According to an ML model of the study of adsorption in HSE06 (starting from r2SCAN+rVV10's structures), the B6Te6Se2S (0001) surface (No. 166) has a H adsorption energy (HSE06) of 0.6 eV. According to ML-BEEF-vdW, on RPBE's structures, the HfTiPdAg (110) surface (No. 99) has an adsorption energy ΔE_N calculated with the BEEF-vdW functional of -2.5 eV.